Estimated by a model fitted to DFT

Ti (0001)/ZrO2 (110) (polar orthorhombic hafnia type) interface; surrogate r²SCAN+rVV10 (remark: this method failed a lab check: a work of adhesion's change between two substrates); work of separation: 2.65 J/m²
TiO (20-1) on Co2B (101); surrogate r²SCAN+rVV10; work of separation: 3.48 J/m²
cubic HfO2 (111) on BaS (100); surrogate r²SCAN+rVV10; work of separation: 0.62 J/m²
TaAs (101) on RbTmS2 (0001); surrogate r²SCAN+rVV10 (remark: this method failed a lab check: work of separation); work of separation: 0.36 J/m²
HfTe2 (0001) on PtAl (111); surrogate r²SCAN+rVV10; work of separation: 1.32 J/m²
ZnO (10-10) on SnTe (100); surrogate r²SCAN+rVV10; work of separation: 0.82 J/m²
Nb4N5 (001) on Sr4As2O (001); surrogate r²SCAN+rVV10 (remark: this method failed a lab check: work of separation); work of separation: 1.49 J/m²
K (110)/spinel-type MgGa2O4 (001) interface; surrogate r²SCAN+rVV10 (remark: this method failed a lab check: a work of adhesion's change between two substrates); work of separation: 0.59 J/m²
LiPd (10-10) on CaTe (100); surrogate r²SCAN+rVV10 (remark: this method failed a lab check: work of separation); work of separation: 1.42 J/m²
CaAg (010) on HoTl (100); surrogate r²SCAN+rVV10; work of separation: 1.63 J/m²
Pd13Te3 (111) on TiS2 (0001); surrogate r²SCAN+rVV10 (remark: this method failed a lab check: work of separation); work of separation: 1.46 J/m²
CoAl (110)/CrB-type YSi (111) interface; surrogate r²SCAN+rVV10 (remark: this method has passed no lab check, and failed one on pairs that react); work of separation: 2.72 J/m²